{"compound": "VRh/GaAs(110)", "method": "ML-r2SCAN", "areal energy density of the interface [J/m²]": 0.49}
{"compound": "NiCoTaTe₂", "space_group": "Pnma, orthorhombic", "method": "ML-r2SCAN+rVV10", "estimated electronic band gap [eV]": 0.00}
{"compound": "LiYMgB₂N₄", "space_group": "I4̄m2, tetragonal", "system": "(001)-oriented surface, from the bulk band edges", "method": "ML-r2SCAN", "ionization potential (IP) [eV]": 3.69}
{"compound": "La6ZrCu2Sn6O24", "space_group": "P-1", "method": "ML-HSE06", "estimated electronic band gap [eV]": 2.08}
{"compound": "NiTe₂(0001)/Ta₂N(112̄1̄)", "method": "ML-r2SCAN+rVV10", "remark": "this method failed a lab check", "W_sep [J/m²]": 2.09}
{"compound": "V₃Sb/BeTe(001)", "method": "ML-r2SCAN with HSE06 band edges", "remark": "this method failed a lab check", "Schottky barrier Φ_n [eV]": 1.90}
{"compound": "cubic GeTe(110)/CuGaS₂(110)", "method": "ML-r2SCAN+rVV10", "remark": "this method failed a lab check", "W_sep [J/m²]": 0.46}
{"compound": "Ag₂GeF₆", "space_group": "P3̄m1, trigonal", "method": "ML-r2SCAN+rVV10, averaged at 300 K", "average effective mass of holes [m_e]": 10.8}
{"compound": "Pd₆CuPt₅", "space_group": "Cmmm, orthorhombic", "method": "ML-r2SCAN", "plasma frequency ω_p [eV]": 5.43}
{"compound": "CaCN₂(011̄2)/K₃OI(110), fit 2", "method": "ML-r2SCAN+rVV10", "remark": "this method failed a lab check", "W_sep [J/m²]": 0.25}
{"compound": "zirconium in nickel at 500 K", "method": "ML-r2SCAN", "Gibbs free energy of grain boundary segregation [eV]": -1.15}
{"compound": "SrYbF₅", "space_group": "R3̄m, rhombohedral", "system": "(022̄1)-oriented surface, from the bulk band edges", "method": "ML-HSE06", "ionization potential (IP) [eV]": 9.17}